- GeNb3O6 [P63/mcm]: ML-DFT (r2SCAN) formation energy -2.26 eV per atom
- film of Ru(0001) on W2B(101): ML-r²SCAN+rVV10 (remark: this method failed a lab check) work of separation 5.51 J/m²
- Rb3Hg4F12 [Im-3]: ML-DFT (r2SCAN) plasma frequency 1.95 eV
- melt-quenched amorphous Si25K6Ge3.4Mg3O62.7: ML-r²SCAN+rVV10 (remark: a learned potential made the glass) Young's modulus 52.0 GPa
- Ba8Mg3MnAs2N6 [C2/m]: ML-r²SCAN+rVV10 bulk modulus 48.5 GPa
- CaIn2P2 [P6_3/mmc]: ML-DFT (r2SCAN) static dielectric constant 17.0
- film of Pb(111) on Li3PO4(110): ML-r²SCAN+rVV10 (remark: this method failed a lab check) work of separation 0.28 J/m²
- BaSiBi [P6_3/mmc], (11-20) surface: ML-DFT (r2SCAN) surface energy 0.34 J/m²
- amorphous iron-cobalt-boron (42 at.% Fe, 42 at.% Co and 16 at.% B): ML-DFT (r2SCAN) (remark: a learned potential made the glass) density 7.92 g/cm³
- Cu6In [P4/nmm], (100) surface: ML-DFT (r2SCAN) work function 4.40 eV
- TlMgScCl6 [P-31c]: ML-hybrid DFT (HSE06) predicted band gap 4.50 eV
- melt-quenched amorphous lanthanum-antimony-tellurium (11 at.% La, 54 at.% Sb and 35 at.% Te): ML-DFT (r2SCAN) (remark: a learned potential made the glass) static dielectric constant 40.8
- CaCuNi2Os4O12 [P2], (11-2) surface: ML-DFT (r2SCAN) surface energy 1.38 J/m²
- Tl(0001)/ML ZrSe2: ML-r²SCAN+rVV10 unrelaxed work of separation 0.62 J/m²
- Ca4Ta2O9 [P-3c1], Va_O migration, ion charge: -2, path: the easiest: ML-HSE06 on a learned potential's paths migration barrier 0.96 eV
- AgMg2AlTe4 [I-42m], (101) surface: ML-DFT (r2SCAN) surface energy 0.39 J/m²
- melt-quenched amorphous In29.6Ca8.3Ga3.8O58.3: ML-r²SCAN+rVV10 (remark: a learned potential made the glass) Young's modulus 100 GPa
- Nb3RhC2 [P6_3/mmc]: ML-DFT (r2SCAN) plasma frequency 4.12 eV
- InSe [P63/mmc], Cl on Se's site: ML-hybrid DFT (HSE06) (remark: further charges may be stable) transition level above valence band (+1/0) 1.18 eV
- GdCdPb [P-62m]: ML-DFT (r2SCAN) bulk modulus 59 GPa
- In0.75Ga0.25As/In0.125Al0.875As on GaSb(001): ML-HSE06 + SOC (remark: this method failed a lab check) hole barrier from the first layer into the second 0.22 eV
- Li4SrP2 [R-3m], Mg on Li's site: ML-r²SCAN with HSE06 band edges (remark: further charges may be stable) transition level above valence band (+1/0) 1.60 eV
- Rh2Ge contact to ZnO(000-1): ML-DFT (r2SCAN) interface energy 1.51 J/m²
- L12 USn3, (111) surface: ML-DFT (r2SCAN) surface energy 0.69 J/m²